Surrogate-model predictions

With ML-predicted HSE06, we obtain for an indium dopant on a zirconium site complexed with vanadium in an interstitial position in monoclinic ZrO₂ (remark: shallow levels aren't counted) a (+2/+1) charge transition level above the VBM of 2.54 eV.
With ML-estimated HSE06, we obtain for the first-neighbour pair formed by Si occupying one Al site and Sc at a site normally held by Al in θ-Al2O3 (space group C2/m) a binding energy (positive if they attract) (Sc_Al(0) + Si_Al(+1) → Sc_Al–Si_Al(+1)) of 0.08 eV.
With surrogate r2SCAN, we obtain for Cl on N moving with a neighbouring V_N, q = +1 in wurtzite GaN an activation energy for migration of 4.26 eV.
Calculations on Mn on Ti's site next to interstitial H in anatase (TiO2) with ML-predicted HSE06 yield a binding energy when E_F lies at the conduction band's bottom of 0.22 eV.
Calculations on the P_Ga-Sr_Ga complex in cubic GaAs with estimated HSE06 (remark: shallow levels aren't counted) yield a transition level above valence band (+1/-1) of 1.11 eV.
Calculations on niobium in place of one hafnium atom paired with a Fe_i interstitial in monoclinic HfO2 with ML-HSE06 yield a reaction energy gain for Nb_Hf(+1) + Fe_i(+1) → Nb_Hf–Fe_i(+2) of -0.13 eV.
With ML-predicted HSE06, we obtain for Fe on Al's site next to Ta on Al's site in wurtzite AlN (space group P63mc) (remark: shallow levels aren't counted) a E(+2/+1) − E_VBM of 2 eV.
With ML-predicted r2SCAN, we obtain for substitutional Fe on the Si sublattice diffusing with a Si vacancy in charge state +1 in 3C-SiC a hopping barrier for long-range diffusion of 5.27 eV.
With ML-predicted HSE06, we obtain for La on Ga's site next to Zn on Ga's site in β-Ga2O3 (space group C2/m) (remark: shallow levels aren't counted) a 0/-1 transition level relative to the CBM (downward) of 2.99 eV.